Surrogate-model predictions

surrogate r2SCAN+rVV10 run on c-BN(110) grown on Sb2S3(100) finished: ideal work of separation = 0.45 J/m^2
surrogate r2SCAN+rVV10 run on Pm-3m YPd3(110) on Fd-3m LaPt2(110) finished: ideal work of separation = 3.66 J/m^2